Machine-learning estimates, not calculations

Compound; Functional; Work of separation [J/m²]
cubic Rh (100) on top of cubic TaC (100); ML-predicted r2SCAN+rVV10; 3.81